CaAg3Sb2 (space group Cmmm) | ML-DFT-r2SCAN | elastic stiffness constant C44: 20 GPa
Ca2AgCoAl4 (space group P2/m) | ML-DFT-r2SCAN | elastic stiffness constant C44: 47 GPa
LaPtSi (space group Pnma) | ML-DFT-r2SCAN | elastic stiffness constant C44: 53 GPa
HoLa2O4I (space group Pmn21) | ML-DFT-r2SCAN | elastic stiffness constant C44: 19 GPa
LaMg2InNi2Pt2 (space group P4/mmm) | ML-DFT-r2SCAN | elastic stiffness constant C44: 36 GPa
InZn3Ca2Si4 (space group P-4m2) | ML-DFT-r2SCAN | elastic stiffness constant C44: 35 GPa
NaSnP (space group P-3m1) | ML-r2SCAN+rVV10 | elastic stiffness constant C44: 16 GPa
Tm4Mn4Ga3Rh3 (space group Amm2) | ML-DFT-r2SCAN | elastic stiffness constant C44: 52 GPa
AlPtNiLa (space group Cmc21) | ML-DFT-r2SCAN | elastic stiffness constant C44: 32 GPa
Bi2PtLa (space group Cmmm) | ML-r2SCAN+rVV10 | elastic stiffness constant C44: 21 GPa
SnPd2Ga (space group R-3m) | ML-DFT-r2SCAN | elastic stiffness constant C44: 36 GPa
Au2Pt7Sn50Ag15 (space group P4/mmm) | ML-DFT-r2SCAN | elastic stiffness constant C44: 20 GPa
ScZn6Sr2 (space group P-3m1) | ML-DFT-r2SCAN | elastic stiffness constant C44: 24 GPa
Ag2ZnIn2Se5 (space group Cm) | ML-DFT-r2SCAN | elastic stiffness constant C44: 18 GPa
AgFe4Mn (space group P-1) | ML-DFT-r2SCAN | elastic stiffness constant C44: 61 GPa
AlGa3La (space group I4mm) | ML-DFT-r2SCAN | elastic stiffness constant C44: 34 GPa
HfH2 (space group I4/mmm) | ML-DFT-r2SCAN | elastic stiffness constant C44: 38 GPa
Ga4ZnTi3 (space group Pmmm) | ML-DFT-r2SCAN | elastic stiffness constant C44: 95 GPa
HgSbO3 (space group R-3) | ML-r2SCAN+rVV10 | elastic stiffness constant C44: 4 GPa
N14H18BeO6 (space group P21/c) | ML-r2SCAN+rVV10 | elastic stiffness constant C44: 12 GPa
GaW (space group P4/nmm) | ML-DFT-r2SCAN | elastic stiffness constant C44: 121 GPa
WMn3O8 (space group Cmc21) | ML-r2SCAN+U | elastic stiffness constant C44: 54 GPa
VCr3AlTe8 (space group Cm) | ML-DFT-r2SCAN | elastic stiffness constant C44: 23 GPa
Na2Se (space group Fm-3m) | ML-DFT-r2SCAN | elastic stiffness constant C44: 16 GPa
PdMnLa8Sr2C5N (space group Cmmm) | ML-DFT-r2SCAN | elastic stiffness constant C44: 20 GPa
Pd46V5Nb2Sc3 (space group P4/mmm) | ML-DFT-r2SCAN | elastic stiffness constant C44: 91 GPa
NiTi2P3O12 (space group R-3c) | ML-r2SCAN+U | elastic stiffness constant C44: 66 GPa
SnLu4Si2 (space group I-42d) | ML-DFT-r2SCAN | elastic stiffness constant C44: 43 GPa
MnNi(CN)4 (space group Cmcm) | ML-r2SCAN+rVV10 | elastic stiffness constant C44: 12 GPa
GaCrZn2YSiGe (space group Pmmn) | ML-DFT-r2SCAN | elastic stiffness constant C44: 57 GPa
La8Ge3SbSe4 (space group I4/mmm) | ML-r2SCAN+rVV10 | elastic stiffness constant C44: 29 GPa
Sn2Nb12SbP7 (space group P-6) | ML-DFT-r2SCAN | elastic stiffness constant C44: 88 GPa